| formula | method | remark | work of separation [J/m²] |
|---|---|---|---|
| FeBr3 homobilayer | ML-r²SCAN+rVV10 | this method failed a lab check | 0.202 |
| GeBi2Te4 homobilayer | ML-r²SCAN+rVV10 | this method failed a lab check | 0.314 |
| bilayer InSiSe3 | ML-r²SCAN+rVV10 | this method failed a lab check | 0.251 |
| bilayer CoBr3 | ML-r²SCAN+rVV10 | this method failed a lab check | 0.224 |
| Li2WSe4 homobilayer | ML-r²SCAN+rVV10 | this method failed a lab check | 0.205 |
| Ta2AgF12 homobilayer | ML-r²SCAN+rVV10 | this method failed a lab check | 0.259 |
| NaVCl6 homobilayer | ML-r²SCAN+rVV10 | this method failed a lab check | 0.236 |
| WSe3 homobilayer | ML-r²SCAN+rVV10 | this method failed a lab check | 0.338 |
| MgTl2Se4 homobilayer | ML-r²SCAN+rVV10 | this method failed a lab check | 0.275 |
| AcTe2Se homobilayer | ML-r²SCAN+rVV10 | this method failed a lab check | 0.361 |
| bilayer GeSe2 | ML-r²SCAN+rVV10 | this method failed a lab check | 0.262 |
| SiP2S6 homobilayer | ML-r²SCAN+rVV10 | this method failed a lab check | 0.259 |
| VPO4 homobilayer | ML-r²SCAN+rVV10 | this method failed a lab check | 0.380 |
| NaTi2O4(OH) homobilayer | ML-r²SCAN+rVV10 | this method failed a lab check | 0.502 |
| TaCoI2 homobilayer | ML-r²SCAN+rVV10 | this method failed a lab check | 0.290 |
| ScBr3 homobilayer | ML-r²SCAN+rVV10 | this method failed a lab check | 0.179 |
| bilayer LaCl(OH)2 (space group 62) | ML-r²SCAN+rVV10 | this method failed a lab check | 0.666 |
| bilayer Ga2S3 (space group 2) | ML-r²SCAN+rVV10 | this method failed a lab check | 0.275 |
| bilayer ReSeS | ML-r²SCAN+rVV10 | this method failed a lab check | 0.333 |
| bilayer InTiS3 | ML-r²SCAN+rVV10 | this method failed a lab check | 0.322 |
| ScAgP2S6 homobilayer | ML-r²SCAN+rVV10 | this method failed a lab check | 0.242 |
| bilayer ScOCl | ML-r²SCAN+rVV10 | this method failed a lab check | 0.209 |